Estimates, from a fitted model

# ML-estimated static dielectric constant; ML-estimated hardness H [GPa]; ML-estimated bulk modulus [GPa]
MgP0.4V1.6O6 = 8.2 6.9 80
Tb2Ti3Se2O7 = 28.6 6.3 108
Ba5As3Cl0.94Br0.06O12 = 11.0 2.83 65
CeSeSbO6 = 11.2 4.87 74
MoCl6 = 6.2 1.03 11.3
FeCsSe2O8 = 8.5 3.64 31.3
PbTbO3 (No. 62) = 27.2 6.2 129
Sr5SbN3O15 = 10.0 1.89 58